Formula, Symmetry, Case, Method, Result
orthorhombic Ta2ZnO5, Pmmm, -, ML-r2SCAN, total solar absorptance of an opaque surface 59.8 %
orthorhombic K5AsS4Cl2, Amm2, -, ML-r²SCAN+rVV10 shifted to the HSE06 gap, Abbe value 21.8
tetragonal Nb2BaK2O7, I4/mmm, 300 K, ML-r2SCAN, frequency at 90% cumulative lattice thermal conductivity 322 cm^-1
Ag2S, Fm-3m, -, ML-r2SCAN, vibrational free energy at 50 K 19.1 meV/atom